Estimated by a model fitted to DFT

With ML-predicted HSE06, we obtain for F on O's site next to P on O's site in α-quartz SiO2 a complex binding energy with E_F at the conduction band's bottom of 0 eV. Calculations on Pd on C's site next to a vacancy of Si in 4H-SiC with ML-predicted HSE06 yield a binding energy with the Fermi level at mid-gap of 5.36 eV. Calculations on F on the As sublattice adjacent to the Ga-on-As substitution in zinc-blende GaAs with surrogate HSE06 yield a Fermi-level-dependent binding energy at mid-gap of 1.37 eV. Calculations on the first-neighbour pair formed by the Ga-on-Zr substitution and W occupying one Zr site in monoclinic ZrO2 with ML-HSE06 yield a defect-pair binding energy for Ga_Zr(-1) + W_Zr(-1) + e⁻ → Ga_Zr–W_Zr(-3) of 0.01 eV. Calculations on a complex of a single H interstitial and interstitial Li at nearest-neighbour separation in beta-Ga2O3 (C2/m) with ML-predicted HSE06 yield a binding energy (positive if they attract) (between neutral defects) of 0.03 eV. Calculations on vacancy-assisted Sb on Al sites (with V_Al), q = -1 in zinc-blende AlAs with surrogate r2SCAN yield a migration barrier of 2.13 eV. With estimated HSE06, we obtain for a nearest-neighbor pair of interstitial H and F in place of one Ge atom in diamond-cubic Ge (Fd-3m) a binding energy of the complex formed via F_Ge(+1) + H_i(+1) → F_Ge–H_i(+2) of 2.05 eV. With ML-estimated HSE06, we obtain for the Mn interstitial [+1] in cuprite Cu2O a migration enthalpy of 0.5 eV.